Crystal  Symmetry  System  Functional  Remark  Result
Heusler Ni₂HfGa  -  (211) face  ML-r²SCAN  -  surface energy σ 2.06 J/m²
CaWO₄(001) with a V(110) overlayer  -  -  ML-r2SCAN+rVV10  this method failed a lab check  work of separation 2.30 J/m²
monoclinic LaGa₈FeAu₃  C2/m  -  ML-PBEsol  -  room-temperature resistivity 48 μΩ·cm
monoclinic Pt₄Ag₃Ge₅  Cm  (001) face  an ML model of the study of adsorption in HSE06+D4 (starting from r2SCAN's structures)  -  E_ads of CO (HSE06+D4) -0.61 eV
monoclinic SnH₃  P2₁/m  tellurium at the hydrogen position  ML-r2SCAN+rVV10 with HSE06 band edges  further charges may be stable  (0/-) thermodynamic transition level above the valence band edge 2.24 eV
amorphous Si₀.₃₉La₀.₃₈Hf₀.₂₃O₁.₈₁  -  -  ML-r²SCAN  a learned potential made the glass  ε(0) 14.5
Mn3ZnCu12Te4Se12  P1  -  ML-r²SCAN  -  compression modulus 58 GPa
amorphous Zr43Mo38Ti19 oxide  -  -  ML-r2SCAN with HSE06's shift  a learned potential made the glass; this method failed a lab check  predicted Tauc gap 4.03 eV
amorphous aluminum tantalum lanthanum oxynitride (Al₀.₄₆Ta₀.₄₅La₀.₀₉O₁.₄₉₂N₀.₃₀₆)  -  -  an ML model of a learned potential  -  density (d) 5.93 g/cm3
hexagonal Zr₁₃V₃N₁₆  P6̄m2  neutral nitrogen vacancy defect, μ_N at the N-rich limit  ML-r²SCAN  -  energy of formation 2.07 eV
trigonal AcGa₂Mo₂O₈  P312  -  ML-r²SCAN  -  ΔHf -2.37 eV per atom
CeRu3B2  P6/mmm  -  ML-r²SCAN  -  predicted band gap Eg 0.00 eV